Approximate values: calculated results with some random noise added.

Approximate r2SCAN+rVV10 puts the work of separation (WoS) for an orthorhombic Zr₃AlN(001)/tetragonal PbTiO₃(100) stack (remark: this method failed a lab check: work of separation) at 2.19 J/m².
In the case of Y in Ir at 450 K, the free energy of solute segregation to grain boundaries from approximate r2SCAN is about -1.65 eV.
Evaluating the barrier to long-range migration in three dimensions for Sn migration by the interstitial mechanism in ZnTe (F-43m, zinc-blende, charge 0) with approximate r2SCAN gives 0.41 eV.
In the case of a missing Ga atom next to O incorporated on the P sublattice in gallium monophosphide, the charge-state transition level (0/-) under the CBM from approximate HSE06 is about 1.75 eV.
Method: approximate HSE06; property: binding energy (isolated defects minus complex) for neutral defects; structure: Y incorporated on the Zr sublattice next to Y incorporated on the Zr sublattice in zircon-type ZrSiO₄; value: 0.4 eV.
With the approximate HSE06 functional, the binding energy (isolated defects minus complex) for neutral defects for a vacancy of Si next to interstitial H in β-Si3N4 (P63/m) (remark: the host may rearrange around v_Si–H_i(0); v_Si can rearrange into a lower defect) works out to 5.74 eV.
With approximate r2SCAN (VASP, relaxed), the energy of segregation from the bulk for As for Si in plane 2 (site 1, with 4 Si as neighbours) at a contact of amorphous Ni0.50Si0.50 on Si, sample 3 is about -1.04 eV.
The lowest energy found at a separation of 4.01 Å relative to the nearest-neighbor pair (charge state 0) for P on a lattice site next to In on a lattice site in germanium, according to approximate r2SCAN, is about 0.5 eV.
For the charge-state transition level (0/-) referenced to the VBM of Zr incorporated on the La sublattice next to Hf incorporated on the La sublattice in hexagonal lanthanum sesquioxide (remark: a level of Hf_La–Zr_La(-1) may be missing), approximate PBE0 yields about 5.37 eV.
The W_sep (unrelaxed) that approximate r2SCAN assigns to a film of CdRu on a-ZrO₂ (remark: a learned potential made the glass) is 0.14 J/m².
